* Na(110) on Si-ended La2SiO5(010) (X1 oxyorthosilicate structure): ML-r²SCAN+rVV10 with HSE06 band edges electron Schottky barrier 1.09 eV
* strontium(111) coating on SrO-terminated cubic perovskite-type strontium titanate (001): ML-r²SCAN+rVV10 with HSE06 band edges electron Schottky barrier 0.09 eV
* ruthenium(0001) coating on orthorhombic perovskite-type yttrium orthoaluminate (100): ML-r²SCAN+rVV10 with HSE06 band edges electron Schottky barrier 3.41 eV
* iridium(111) coating on carbon(111) (diamond type): ML-r²SCAN+rVV10 with HSE06 band edges electron Schottky barrier 4.05 eV
* cobalt(0001) coating on fluorite-type strontium fluoride (111): ML-r²SCAN+rVV10 with HSE06 band edges electron Schottky barrier 3.45 eV
* yttrium(0001) coating on rutile-type tin dioxide (100): ML-r²SCAN+rVV10 with HSE06 band edges electron Schottky barrier -0.52 eV
* tungsten(110) coating on pseudobrookite-type tantalum(V) nitride (110): ML-r²SCAN+rVV10 with HSE06 band edges electron Schottky barrier 0.35 eV
* tungsten(110) coating on rock salt-type calcium oxide (001): ML-r²SCAN+rVV10 with HSE06 band edges electron Schottky barrier 2.02 eV
* tungsten(110) coating on wurtzite-type gallium nitride (11−20): ML-r²SCAN+rVV10 with HSE06 band edges electron Schottky barrier 0.98 eV
* Cu3Au(111) coating on cubic perovskite-type potassium magnesium fluoride (110): ML-r²SCAN+rVV10 with HSE06 band edges electron Schottky barrier 3.67 eV
* Ni(001) on CaWO4(001) (scheelite structure): ML-r²SCAN+rVV10 with HSE06 band edges electron Schottky barrier 1.37 eV
* platinum(001) coating on orthorhombic perovskite-type yttrium orthoaluminate (100): ML-r²SCAN+rVV10 with HSE06 band edges electron Schottky barrier 4.04 eV
* gold(001) coating on rock salt-type potassium chloride (110): ML-r²SCAN+rVV10 with HSE06 band edges electron Schottky barrier 3.36 eV
* nickel(111) coating on zircon-type scandium phosphate (100): ML-r²SCAN+rVV10 with HSE06 band edges electron Schottky barrier 2.25 eV
* silver(001) coating on wurtzite-type beryllium oxide (10−10): ML-r²SCAN+rVV10 with HSE06 band edges electron Schottky barrier 5.08 eV
* Os(0001) on La2SiO5(−101) (X1 oxyorthosilicate structure): ML-r²SCAN+rVV10 with HSE06 band edges electron Schottky barrier 3.10 eV
* tungsten(110) coating on wurtzite-type beryllium oxide (11−20): ML-r²SCAN+rVV10 with HSE06 band edges electron Schottky barrier 5.04 eV
* Pt3Sn(111) coating on lithium metasilicate-type lithium metasilicate (100): ML-r²SCAN+rVV10 with HSE06 band edges electron Schottky barrier 3.95 eV
* Cd(0001) on MgO(110) (rock salt structure): ML-r²SCAN+rVV10 with HSE06 band edges electron Schottky barrier 2.96 eV
* copper(001) coating on orthorhombic perovskite-type calcium zirconate (001): ML-r²SCAN+rVV10 with HSE06 band edges electron Schottky barrier 1.81 eV
* Pb(001) on Sb2O3(100) (valentinite structure): ML-r²SCAN+rVV10 with HSE06 band edges electron Schottky barrier 1.16 eV
* CuAu(101) coating on orthorhombic perovskite-type lanthanum scandate (001): ML-r²SCAN+rVV10 with HSE06 band edges electron Schottky barrier 2.85 eV
* ruthenium aluminide (110) coating on β-NaFeO2-type magnesium silicon nitride (010): ML-r²SCAN+rVV10 with HSE06 band edges electron Schottky barrier 2.93 eV
* sodium(110) coating on zircon-type hafnium silicate (101): ML-r²SCAN+rVV10 with HSE06 band edges electron Schottky barrier 2.29 eV
* palladium(111) coating on alumina(100) (β-gallia type): ML-r²SCAN+rVV10 with HSE06 band edges electron Schottky barrier 3.27 eV
* bismuth(0001) coating on indium oxide (01−12) (corundum type): ML-r²SCAN+rVV10 with HSE06 band edges electron Schottky barrier 0.05 eV
* rhodium(111) coating on gallium oxide (010) (β-gallia type): ML-r²SCAN+rVV10 with HSE06 band edges electron Schottky barrier 1.39 eV
* platinum(111) coating on wurtzite-type zinc oxide (10−10): ML-r²SCAN+rVV10 with HSE06 band edges electron Schottky barrier 0.72 eV
* V(110) on CaZrO3(001) (orthorhombic perovskite structure): ML-r²SCAN+rVV10 with HSE06 band edges electron Schottky barrier 0.91 eV
* nickel(111) coating on lithiophosphate-type lithium phosphate (010): ML-r²SCAN+rVV10 with HSE06 band edges electron Schottky barrier 4.32 eV
* gold(111) coating on K2NiF4-type strontium orthotitanate (001): ML-r²SCAN+rVV10 with HSE06 band edges electron Schottky barrier 2.09 eV
* titanium(0001) coating on rhombohedral oxyfluoride-type yttrium oxyfluoride (0001): ML-r²SCAN+rVV10 with HSE06 band edges electron Schottky barrier 1.89 eV